compound, symmetry, method, interband contribution to ε_2 at 2 eV
Fe10Si3Ni6Ge9, R3m, ML-r²SCAN, 19.7